Machine-learning estimates, not calculations

Formula	Functional	Work of separation W_sep [J m-2]
P-3m1 CaCd2Sb2(0001) on Fd-3m Si(100)	surrogate r2SCAN+rVV10	1.3
cubic LaZn(110)/tetragonal Ti₃Ge(110) junction	surrogate r2SCAN+rVV10	2.3
Fm-3m Co(100) on Pm-3m TiRu(110)	surrogate r2SCAN+rVV10	5.1
orthorhombic Ta₅B₆(010)/tetragonal MnAl(001) junction	surrogate r2SCAN+rVV10	5.4